# Predictions of a model fitted to DFT for known or invented materials (not calculations)

* Be3SiO5 (space group P-1), Si-on-Be antisite defect: ML-r2SCAN with HSE06 band edges (remark: further charges may be stable) charge-state transition level (1-/0) referenced to the VBM 6.9 eV
* a-Al0.62Mg0.38OxNy (N/(N+O) = 0.24): ML-HSE06 (remark: a learned potential made the glass) estimated band gap including tail states 3.7 eV